compound & method & remark & volumetric mass density [g/cc] \\
\hline
amorphous AlZrON (29 at.% Al, 14.9 at.% Zr, 21.3 at.% O and 34.7 at.% N) & ML-r2SCAN+rVV10 & a learned potential made the glass & 4.12 \\
amorphous Te-Se-Si-In (27 at.% Se, 8 at.% Si and 8 at.% In, balance Te) & ML-r2SCAN+rVV10 & a learned potential made the glass & 5.16 \\
amorphous Se-Ge-S-Sn (30 at.% Ge, 22 at.% S and 12 at.% Sn, balance Se) & ML-r2SCAN+rVV10 & a learned potential made the glass & 4.34 \\
amorphous SiGeON (26.7 at.% Si, 13.8 at.% Ge, 16.7 at.% O and 42.9 at.% N) & ML-r2SCAN+rVV10 & a learned potential made the glass & 3.52 \\
amorphous aluminum lanthanum phosphorus silicon oxide (Al$_{0.64}$La$_{0.17}$P$_{0.13}$Si$_{0.06}$O$_{1.66}$) & ML-r2SCAN+rVV10 & a learned potential made the glass & 3.66 \\
amorphous tin gallium indium germanium oxide (Sn$_{0.57}$Ga$_{0.32}$In$_{0.08}$Ge$_{0.03}$O$_{1.8}$) & ML-r2SCAN+rVV10 & a learned potential made the glass & 6.24 \\
amorphous aluminum silicon magnesium oxide (Al$_{0.65}$Si$_{0.23}$Mg$_{0.12}$O$_{1.555}$) & ML-r2SCAN+rVV10 & a learned potential made the glass & 2.93 \\
amorphous Si-B-Ti (21 at.% B and 9 at.% Ti, balance Si) & ML-r2SCAN & a learned potential made the glass & 3.96 \\
amorphous hafnium potassium zinc boron oxide (Hf$_{0.49}$K$_{0.23}$Zn$_{0.17}$B$_{0.11}$O$_{1.43}$) & ML-r2SCAN+rVV10 & a learned potential made the glass & 6.70 \\
amorphous zirconium magnesium lanthanum oxide (Zr$_{0.5}$Mg$_{0.43}$La$_{0.07}$O$_{1.535}$) & ML-r2SCAN+rVV10 & a learned potential made the glass & 4.75 \\
amorphous Se-Mg-As-Te (23 at.% Mg, 18 at.% As and 6 at.% Te, balance Se) & ML-r2SCAN+rVV10 & a learned potential made the glass & 4.26 \\
amorphous Te-Ga-Ge (29 at.% Ga and 19 at.% Ge, balance Te) & ML-r2SCAN+rVV10 & a learned potential made the glass & 5.37 \\
amorphous Fe78Ti22 oxynitride with 73% N & ML-r2SCAN+rVV10 & a learned potential made the glass & 5.21 \\
amorphous silicon bismuth hafnium oxide (Si$_{0.54}$Bi$_{0.36}$Hf$_{0.1}$O$_{1.82}$) & ML-r2SCAN+rVV10 & a learned potential made the glass & 5.49 \\
amorphous strontium silicon yttrium oxide (Sr$_{0.44}$Si$_{0.31}$Y$_{0.25}$O$_{1.435}$) & ML-r2SCAN+rVV10 & a learned potential made the glass & 4.15 \\
amorphous Co93Ca7 oxide & ML-r2SCAN+rVV10 & a learned potential made the glass & 5.42 \\
amorphous indium germanium oxide (In$_{0.73}$Ge$_{0.27}$O$_{1.635}$) & ML-r2SCAN+rVV10 & a learned potential made the glass & 6.26 \\
amorphous Te64Bi29Ti7 oxide & ML-r2SCAN+rVV10 & a learned potential made the glass & 6.38 \\
amorphous W-Mo-Nb-La (23 at.% Mo, 13 at.% Nb and 4 at.% La, balance W) & ML-r2SCAN & a learned potential made the glass & 14.61 \\
amorphous Ge28Te53P19 & ML-r2SCAN+rVV10 & a learned potential made the glass & 5.03 \\
amorphous GaLa & ML-r2SCAN+rVV10 & a learned potential made the glass & 6.07 \\
amorphous Sn54Al28In10As8 oxide & ML-r2SCAN+rVV10 & a learned potential made the glass & 5.74 \\
amorphous Hf74Si17Y9 oxynitride with 50% N & ML-r2SCAN+rVV10 & a learned potential made the glass & 8.56 \\
amorphous AlZrHfON (22.7 at.% Al, 10.6 at.% Zr, 7.3 at.% Hf, 38.6 at.% O and 20.8 at.% N) & ML-r2SCAN+rVV10 & a learned potential made the glass & 5.29 \\
amorphous magnesium hafnium oxide (Mg$_{0.52}$Hf$_{0.48}$O$_{1.48}$) & ML-r2SCAN+rVV10 & a learned potential made the glass & 6.87 \\
amorphous lanthanum silicon bismuth niobium oxide (La$_{0.61}$Si$_{0.16}$Bi$_{0.13}$Nb$_{0.1}$O$_{1.68}$) & ML-r2SCAN+rVV10 & a learned potential made the glass & 6.02 \\
amorphous S-Te-Sn (28 at.% Te and 14 at.% Sn, balance S) & ML-r2SCAN+rVV10 & a learned potential made the glass & 3.98 \\
amorphous Ta-P-Zr-Si (24 at.% P, 10 at.% Zr and 5 at.% Si, balance Ta) & ML-r2SCAN & a learned potential made the glass & 12.52 \\
amorphous As-S-Ge (27 at.% S and 19 at.% Ge, balance As) & ML-r2SCAN+rVV10 & a learned potential made the glass & 4.09 \\
amorphous Nb-Hf-O (cation ratio Nb:Hf = 78:22) & ML-r2SCAN+rVV10 & a learned potential made the glass & 5.09 \\
amorphous (Ga$_{0.7}$Al$_{0.3}$)$_{2}$O$_{3}$ & ML-r2SCAN+rVV10 & a learned potential made the glass & 4.66 \\
amorphous La90Ca10 oxide & ML-r2SCAN+rVV10 & a learned potential made the glass & 5.93 \\